Compound, Space group, Case, Theory, Remark, Result
orthorhombic KNaMoO4·2H2O, No. 19, "(011) surface plane, from the bulk band edges", ML-r2SCAN meta-GGA, -, valence band maximum below the vacuum level 6.72 eV
Al2Te3, Cc, interstitial Al, ML-HSE06 hybrid DFT, further charges may be stable, (0/1+) CTL above the VBM 1.80 eV